Formula  Symmetry  System  Functional  Ionization potential (IP) [eV]
Li₃AlP₂ (lithium aluminum phosphide)  Cmce  (221) surface plane  ML-r²SCAN  4.1
InAl2LaO6  Pnma  (010) surface  ML-r²SCAN  6.1
Ca₂Sn intermetallic  Fm3̄m  (111) surface plane  ML-r2SCAN+rVV10  3.0
ordered Sr₂.₅Ca₂.₅Bi₃Br (011̄) surface  P1̄  -  ML-r2SCAN+rVV10  3.5
CdAl₄As₄S (112̄0) surface  R3m  -  ML-r2SCAN+rVV10  5.7
SrLaON  Pbcm  (111) surface  ML-r2SCAN+rVV10  2.4
CsMgAlAs₂ (cesium magnesium aluminum arsenide)  Pnma  (100) surface plane  ML-r2SCAN+rVV10  2.7
LiF (lithium fluoride)  P6₃mc  (101̄0) surface plane  ML-r²SCAN  8.2
Ba2MgSb2  Ibam  (010) surface  ML-r2SCAN+rVV10  3.1
SbOI₂ (001) surface  Cm  -  ML-r2SCAN+rVV10  5.8
Pb6O(BO3)3F  Pbcm  (100) surface  ML-r²SCAN  5.5
Sr3AlN3  P21/c  (22-1) surface  ML-r2SCAN+rVV10  2.1